Values estimated by a neural network for real and hypothetical materials (not first-principles results):

Calculations on the TiAl(101)/W-ended WC(0001) (tungsten carbide structure) interface with ML-r2SCAN+rVV10 (remark: this method failed a lab check) yield a work of separation of 4.58 J/m².
With ML-r2SCAN+rVV10, we obtain for the Pt(111)/SiO2(001) (α-cristobalite structure) interface (remark: this method failed a lab check) a work of separation of 1.76 J/m².
With ML-r2SCAN+rVV10, we obtain for the Mo(110)/Hf-ended HfB2(0001) (aluminium diboride structure) interface (remark: this method failed a lab check) a work of separation of 5.07 J/m².
With ML-r2SCAN+rVV10, we obtain for Bi(0001) on Ta2B(101) (CuAl2 structure) (remark: this method failed a lab check) a work of separation of 2.12 J/m².